Calculated results with some random noise added

A pair made of the H interstitial and an Al-on-Si substitution in 3C-silicon carbide was studied in approximate DFT-HSE06, where its complex binding energy for (Al_Si–H_i)^{×} formed from Al_Si′ + H_i^{•} (isolated defects minus complex) equals 1.2 eV.